Estimates for ideal, clean interfaces

Crystal  Theory  Remark  Interface separation energy [J m-2]
film of cubic C(111) on Ba$_3$In$_2$O$_6$(001)  estimated r2SCAN+rVV10  -  0.84
film of HfIr$_3$(100) on RuAl$_2$(001)  estimated r2SCAN+rVV10  this method failed a lab check: work of separation  4.81